Surrogate-model predictions

formula	symmetry	system	method	remark	result
monoclinic HfO2	P21/c	nearest-neighbor pair of interstitial O and Se substituting for O	ML-predicted HSE06	-	pair binding energy at total charge +6 1.86 eV
wurtzite GaN	-	Sb-on-Ga substitution and Cr at an interstitial site side by side	ML-predicted HSE06	shallow levels aren't counted	depth of the +2/+1 level below the CBM 0.23 eV
α-Al2O3	-	extra Ni atom between lattice sites in the first coordination shell of one H atom in an interstitial position	ML-predicted HSE06	-	binding energy with the Fermi level at the valence band's top -1.22 eV
α-quartz SiO2	P3221	nearest-neighbor pair of zirconium in place of one silicon atom and a calcium atom occupying a silicon site	estimated HSE06	-	binding energy (positive if they attract) (Fermi level at the valence band's top) 0.64 eV
bixbyite In2O3	-	1NN complex of substitutional S on the O site with the Sn-on-In substitution	ML-HSE06	-	binding energy in the neutral charge state -0.02 eV
Hf0.5Zr0.5O2 in hafnia's polar orthorhombic form, with Hf and Zr in alternate (001) planes	-	first-neighbour pair formed by the Al-on-Zr substitution and P substituting for Zr	ML-HSE06	-	Fermi-level-dependent binding energy at the conduction band's bottom 0.11 eV
4H-SiC	P63mc	nearest-neighbour pair of interstitial F and In occupying one Si site	surrogate HSE06	shallow levels aren't counted	ε(0/-2) above the valence band maximum 1.39 eV
β-Si3N4	-	single Be atom replacing Si in the first coordination shell of Sb on the Si sublattice	ML-estimated HSE06	shallow levels aren't counted	energy of the +1/0 transition above the valence band top 0.17 eV
m-ZrO2	-	nearest-neighbour configuration of Sb occupying one Zr site and Ga substituting for Zr	ML-predicted HSE06	shallow levels aren't counted	distance of the +1/0 level below the conduction band 4.61 eV
silicon	-	O_Si substitutional defect with Sn on the Si sublattice as its nearest neighbour	estimated HSE06	shallow levels aren't counted	ε(+1/0) referenced to the valence band edge 0.51 eV
ZB GaAs	-	Zn at a site normally held by Ga immediately neighbouring the Cl_i defect	ML-HSE06	-	reaction energy gain for Zn_Ga(-1) + Cl_i(+1) → Zn_Ga–Cl_i(0) 0.62 eV
hexagonal La2O3	P-3m1	Cd-on-La substitution next to a single Li interstitial	estimated HSE06	shallow levels aren't counted	0/-2 thermodynamic level (from VBM) 4.79 eV